- Ag2CuGeS4 in No. 74: ML-r²SCAN bulk modulus K 77 GPa